Estimated by a model fitted to DFT

At the ML-estimated r2SCAN+rVV10 level, tetragonal ZnP2(001)/cubic Cs2PbCl6(100) shows a work of separation of 0.3 J/m².